Estimates for ideal, clean interfaces

- I4/mmm Pa(101) on P4/mmm NbRu(111): ML-estimated r2SCAN+rVV10 ideal work of separation 5.23 J/m2
- film of 3C-Ag(110) on rhombohedral LiRhO2(10-14): ML-estimated r2SCAN+rVV10 (remark: this method failed a lab check: work of separation) ideal work of separation 1.45 J/m2
- I-42d AgInSe2(101) on F-43m CdSe(110): ML-estimated r2SCAN+rVV10 ideal work of separation 0.38 J/m2
- film of C49 ZrSi2(010) on spinel MgSc2S4(100): ML-estimated r2SCAN+rVV10 (remark: this method failed a lab check: work of separation) ideal work of separation 1.44 J/m2
- Fm-3m Ca(100) on Pm-3n V3Sn(100): ML-estimated r2SCAN+rVV10 ideal work of separation 1.97 J/m2
- film of cubic HfW2(100) on orthorhombic VB(010): ML-estimated r2SCAN+rVV10 ideal work of separation 4.98 J/m2
- film of orthorhombic Ni2Si(001) on face-centered cubic Au(110): ML-estimated r2SCAN+rVV10 ideal work of separation 2.89 J/m2
- film of cubic GeTe(110) on cubic GaAs(110): ML-estimated r2SCAN+rVV10 ideal work of separation 0.79 J/m2
- Fm-3m ThP(100) on F-43m CdSe(110): ML-estimated r2SCAN+rVV10 (remark: this method failed a lab check: work of separation) ideal work of separation 1.03 J/m2
- film of chalcopyrite AgAlTe2(110) on chalcopyrite CuInTe2(110): ML-estimated r2SCAN+rVV10 ideal work of separation 0.88 J/m2
- film of full-Heusler Co2FeAl(110) on orthorhombic Nb3B4(001): ML-estimated r2SCAN+rVV10 ideal work of separation 4.33 J/m2
- P2/c ScNbO4(110) on Pbcn Rh2O3(001): ML-estimated r2SCAN+rVV10 ideal work of separation 1.4 J/m2
- film of A15 W(110) on body-centered cubic Na(100): ML-estimated r2SCAN+rVV10 ideal work of separation 1.35 J/m2
- film of tetragonal CoPt(100) on monoclinic Ni3Sn4(001): ML-estimated r2SCAN+rVV10 ideal work of separation 3.29 J/m2
- P4/mmm BaNb4O6(001) on I4/mmm Ba4Sb2O(001): ML-estimated r2SCAN+rVV10 (remark: this method failed a lab check: work of separation) ideal work of separation 0.92 J/m2
- R-3m PdCoO2(01-15) on Pm-3m RuAl(110): ML-estimated r2SCAN+rVV10 ideal work of separation 3 J/m2